At the ML-DFT (r2SCAN) level, Cs₂AgMoO₂F₆ [P1̄] shows a me* of 13 m0.
According to ML-r2SCAN+rVV10, KWH₂Cl₈ [P1̄] has a me* of 4 m0.
At the ML-HSE06 with spin-orbit coupling where it matters, over all directions level, Sc₈O₅(BO₄)(BO₃)₃ [Cm] shows a me* of 2.6 m0.
According to ML-r2SCAN+rVV10, without spin-orbit coupling, over all directions, Sr2CaTi3O9 [P4/mmm] has a me* of 0.7 m0.
At the ML-DFT (r2SCAN) level, La₃CuSnSe₇ [P6₃] shows a me* of 0.9 m0.
At the ML-r2SCAN+rVV10 level, Er₇PdI₁₂ [R3̄] shows a me* of 1.4 m0.
At the ML-r2SCAN+rVV10 level, (H₃O)C₂O₂F₃·5H₂O [P1̄] shows a me* of 1.7 m0.
According to ML-r2SCAN+U, CoInLuO4 [P4122] has a me* of 0.4 m0.